This document contains no calculations or measurements, only machine-learned estimates of what each named method would give. Some random noise has been added.

The relaxed separation energy per unit area obtained with surrogate r2SCAN+rVV10 for a film of Sn(100) on HfGeO4(001) (scheelite structure) with S impurities at 4.3e14 cm⁻² at the interface (remark: this method failed a lab check: a work of adhesion's change between two substrates) is 0.4 J/m².
The value we adopt for the surrogate HSE06 interstitial binding energy (relative to the existing neutral cluster and a distant neutral interstitial, positive if bound) of the defect in Si made by adding an interstitial S atom to the vacancy-dopant cluster Ga4V is about 6.1 eV.
For a defect pair in SiGe, ordered as zinc blende (the real alloy is random) with one Ni atom in place of a host Si atom next to As at a site normally held by Ge, the surrogate HSE06 pairing energy (isolated neutral defects minus neutral pair, positive if bound) is 1.8 eV.
Turning to α-quartz SiO2 with one Te atom in place of a host O atom sitting right next to the Sc_i defect, the surrogate HSE06 defect-pair binding energy (all species neutral, positive for attraction) amounts to about 0.02 eV.
Density functional theory with surrogate HSE06 puts the pair binding energy (neutral charge states, negative if unbound) for one S atom adsorbed on the sheet immediately neighbouring the Si-on-S substitution in monolayer WS2 at 2.95 eV.
Note on the Hf vacancy as a nearest neighbour of N substituting for O in polar orthorhombic HfO2 (remark: all defects neutral): defect-pair binding energy with surrogate HSE06 is 2.3 eV.
Note on the nearest-neighbour pair of substitutional Nb on the W site and Br on the S sublattice in bulk 2H-WS2: association energy (energy released on pairing, with all species neutral) with surrogate HSE06 is 1.8 eV.
